Machine-learning estimates, not calculations

We ran ML-HSE06 on Ga on P's site next to a vacancy of P in zinc-blende InP in F-43m (remark: shallow levels aren't counted) and found that its charge-state transition level (0/1−) referenced to the VBM is 0.91 eV.

When B on Sn's site next to Re on Sn's site in rutile SnO2 in P42/mnm is calculated with ML-HSE06, the E$_b$ (B$_{Sn}$[1−] + Re$_{Sn}$[3+] ⇌ (B$_{Sn}$-Re$_{Sn}$)[2+], positive = bound) is 1.73 eV.